Machine-learning estimates, not calculations

monoclinic HfO2, Y–Cu defect pair (Y_Hf–Cu_Hf)
functional: ML-predicted HSE06 hybrid DFT
complex binding energy (Fermi level at the host's own trapped hole's level, positive if bound): 0.84 eV

alpha-Al2O3 (#167), S–La defect pair (S_O–La_Al)
functional: ML-estimated HSE06 hybrid DFT
complex binding energy (p-type limit, EF = Ev, positive if bound): 0.92 eV